Surrogate-model predictions

Compound, System, Functional, Result
baddeleyite-type HfO2, Na at a Hf site paired with a Li_i interstitial, ML-predicted HSE06, binding energy (Fermi level at mid-gap) 1.47 eV
4H-SiC, Au in place of one C atom next to a Ca_C substitution, ML-predicted HSE06, binding energy associated with Au_C(0) + Ca_C(0) → Au_C–Ca_C(0) 1.75 eV